Machine-learning estimates, not calculations

Compound, Space group, System, Method, Migration barrier [eV]
CaF2, Fm-3m, "Se migration by the interstitial mechanism, fluorite-type, charge 0", ML-predicted r2SCAN, 0.67
SiC (carborundum), F4̄3m, "diffusion of interstitial In, 3C, charge state +3", surrogate r2SCAN, 3.26
La2O3, P-3m1, "Cl migration by the interstitial mechanism, hexagonal, charge +1", ML-r2SCAN, 1.08
MgO (magnesia), Fm3̄m, "vacancy-assisted diffusion of substitutional Mn on Mg sites, rock-salt, charge state -1", estimated r2SCAN, 2.26
Y₃Al₅O₁₂ (yttrium aluminum garnet), Ia3̄d, "diffusion of interstitial Zr, garnet, charge state +2", estimated r2SCAN, 1.3
SiO₂ (silicon dioxide), P3₂21, "diffusion of interstitial Pd, α-quartz, charge state +2", ML-predicted r2SCAN, 0.54
GaP (gallium(III) phosphide), F4̄3m, "vacancy-assisted diffusion of substitutional La on Ga sites, zinc-blende, charge state -3", ML-estimated r2SCAN, 2.49
GeO₂ (germanium oxide), P4₂/mnm, "vacancy-assisted diffusion of substitutional Be on Ge sites, rutile, charge state -6", ML-predicted HSE06, 2.22
Y₂O₃ (yttrium(III) oxide), Ia3̄, "vacancy-assisted diffusion of substitutional Se on O sites, bixbyite, charge state 0", ML-estimated HSE06, 2.64
AlN (aluminium nitride), P6₃mc, "vacancy-assisted diffusion of substitutional S on N sites, wurtzite, charge state 0", estimated r2SCAN, 5.17
ZnSe (zinc(II) selenide), F4̄3m, "diffusion of interstitial Ni, zinc-blende, charge state +2", ML-predicted r2SCAN, 0.53
Ge (germanium), Fd3̄m, "vacancy-assisted diffusion of substitutional P on Ge sites, diamond-cubic, charge state 0", ML-estimated r2SCAN, 1.23